ML-DFT (r2SCAN) predicts that Ta<sub>3</sub>PdS<sub>6</sub> (space group C2/m) has a states at Fermi level of 0.43 per eV per atom.
ML-hybrid DFT (HSE06) predicts that N<sub>5</sub>H<sub>16</sub>CdBr<sub>2</sub>O<sub>9</sub>P<sub>2</sub> (space group P-1) has a predicted least direct gap of 4.9 eV.
ML-DFT (r2SCAN) gives Ac10FeSn4Ru (space group P4/mbm) a density of 8.4 g/cm³.
ML-DFT (r2SCAN) gives SrAg9Au2 (space group I41/amd) an absorption of a small sphere in water (400 to 700 nm) of 40 μm²/μm³.
ML-DFT (r2SCAN) predicts that Dy<sub>3</sub>Ga<sub>2</sub>Cu<sub>5</sub>O<sub>10</sub> (space group C2/m) (remark: 4f moments left out) has a net moment of 0.00 μB per atom.
ML-r²SCAN+rVV10 predicts that TlHfAs<sub>2</sub>S<sub>8</sub> (space group P-1) has a cohesive energy of 3.8 eV/atom.
ML-r²SCAN+rVV10 gives Re<sub>3</sub>HS<sub>4</sub> (space group R-3m) a Debye temperature of the mean phonon frequency of 704 K.
ML-DFT (r2SCAN) predicts that Mn<sub>2</sub>Al<sub>2</sub>GaSiRh<sub>2</sub> (space group C2) has a Young's modulus of 177 GPa.
ML-r²SCAN + SOC predicts that Sn<sub>2</sub>HfO<sub>4</sub> (space group P2<sub>1</sub>/c) has a conduction spin splitting of 0 meV.
ML-DFT (r2SCAN) predicts that Pt<sub>5</sub>Zr<sub>2</sub>GeSi<sub>2</sub> (space group P4/mbm) has a unscreened plasma energy of free electrons of 3.4 eV.
ML-r²SCAN+rVV10 gives CeP2O6F2 (space group P-3m1) a hole mass (in the ab plane) of 1.8 m_e.
ML-DFT (r2SCAN) gives KTlSeO<sub>3</sub>Br<sub>2</sub> (space group P-1) an ionic permittivity of 7.